Properties predicted by machine learning for known or invented materials (not simulated directly):

| formula | space group | case | method | remark | result |
|---|---|---|---|---|---|
| tetragonal Al₃TiGa₁₂ | P4/mmm, #123 | - | ML-DFT-r2SCAN | - | L* value 92 |
| monoclinic Sr₃CrO₆ | P2₁/c, #14 | - | ML-DFT-r2SCAN | - | refractive index n 2.5 |
| Mn3MoS6 | R-3 | - | ML-DFT-r2SCAN | - | bulk modulus B 60 GPa |
| orthorhombic Ag₂NiAl | Pmm2, #25 | - | ML-DFT-r2SCAN | - | elastic stiffness C11 183 GPa |
| monoclinic TeIn₄S₂ | C2/m, #12 | - | ML-r2SCAN+rVV10 | - | reflectivity at 450 nm 37 % |
| monoclinic SrNiGe | C2/m, #12 | - | ML-DFT-r2SCAN | - | atomic volume 23 Å3/atom |
| orthorhombic Cs₂MoO₄ | Pnma, #62 | - | ML-DFT-r2SCAN | - | elastic stiffness C66 9 GPa |
| trigonal Mg₂Ga₂Se₃S₂ | P-3m1, #164 | - | ML-r2SCAN+rVV10 | - | lattice vibrational free energy at 100 K 32 meV atom⁻¹ |
| P13H16ClNOS | P-1 | - | ML-r2SCAN+rVV10 | - | energy separation to the next conduction band 0.1 eV |
| Cu2S | Pn-3m | - | ML-DFT-HSE06 | - | optical anisotropy Δn 0.00 |
| Y4GdZn3 | P4/mmm | - | ML-DFT-r2SCAN | - | elastic stiffness C44 43 GPa |
| GaMnAuAs2 | I-4m2 | - | ML-DFT-r2SCAN | - | ratio of absorption cross-section to particle volume for a small sphere suspended in water at wavelengths of 700 to 1350 nm 5.1 μm²/μm³ |
| orthorhombic LaZr₂Sc₁₀Sb₁₃ | Pmma, #51 | - | ML-r2SCAN+rVV10 | - | energy of formation including the spin-orbit interaction -1.1 eV per atom |
| hexagonal ScCl₃ | P6₃/m, #176 | - | ML-r2SCAN+rVV10 shifted to the HSE06 gap | - | 589 nm refractive index 1.9 |
| orthorhombic ErVPt | Pnma, #62 | - | ML-DFT-r2SCAN | - | interband ε_2 at 1 eV 34 |
| triclinic AlC₃NS₂Cl₅ | P-1, #2 | - | ML-r2SCAN+rVV10 | - | energy separation to the next conduction band 1.3 eV |
| orthorhombic Ba₂MgBiSb | Cmc2₁, #36 | Ba-site Dy | ML-DFT-HSE06 | further charges may be stable; 4f levels left out | donor ionization energy (+/0) 0.0 eV |
| Ca2LaGa3Si4Sn2 | P-42m | - | ML-DFT-r2SCAN | - | elastic stiffness C44 25 GPa |
| Zn2C3N6H6Br2 | Cc | - | ML-DFT-HSE06 | - | estimated smallest direct band-gap energy E_g,dir 5.6 eV |
| triclinic C₇H₁₂N₂O₂ | P-1, #2 | - | ML-r2SCAN+rVV10 shifted to the HSE06 gap | - | long-wavelength birefringence 0.16 |
| Au3Rh4Sb | I4/mmm | - | ML-DFT-r2SCAN | - | longitudinal sound velocity 4.2 km s⁻¹ |
| cubic Ca₂MoPt | Fm-3m, #225 | - | ML-DFT-r2SCAN | - | elastic stiffness C44 41 GPa |
| triclinic MnAgW₂O₈ | P-1, #2 | - | ML-DFT-r2SCAN | - | magnon band width 9 meV |
| tetragonal La₂NiBi₆ | P-4m2, #115 | - | ML-DFT-r2SCAN | - | maximum plasma frequency 4.6 eV |
| tetragonal ordered GaAs₀.₅P₀.₅ | P-4m2, #115 | Ga-site Zn | ML-DFT-HSE06 | further charges may be stable | donor ionization energy (+/0) 2.0 eV |
| monoclinic LiCuCdO₂ | P2/c, #13 | - | ML-r2SCAN+rVV10 shifted to the HSE06 gap | - | coefficient of direct absorption for 589 nm light 0 per μm |
| monoclinic GeSiBa₂Se₂ | C2, #5 | - | ML-r2SCAN+rVV10 | - | cohesive energy (E_coh) 4.5 eV per atom |
| triclinic C₁₄H₁₂F₂As₂O₃ | P-1, #2 | - | ML-r2SCAN+rVV10 shifted to the HSE06 gap | - | coefficient of direct absorption for 589 nm light 0 per μm |
| cubic YN | Fm-3m, #225 | N self-interstitial, in the growth that favours it most | ML-r2SCAN with HSE06 band edges | further charges may be stable | energy of formation for net charge +1 with the electron chemical potential at the VBM 2.8 eV |
| SrNi | P63/mmc | - | ML-r2SCAN+rVV10 | - | wavelength at the reflectance minimum 615 nm |
| hexagonal Ti₆Tl₂As | P-62m, #189 | - | ML-DFT-r2SCAN | - | K/G 2.3 |
| orthorhombic Hf₁₆Zr₂Zn₂Fe₉Rh₃ | Pmmm, #47 | - | ML-DFT-r2SCAN | - | magnetic moment 0.00 Bohr magnetons per atom |